* Sc$_{3}$CrC$_{2}$N$_{2}$ [P6$_{3}$/mmc, no. 194], neutral $\mathrm{V_{Sc}}$, μ_Sc at the Sc-rich limit: ML-DFT (r2SCAN) formation energy 4.99 eV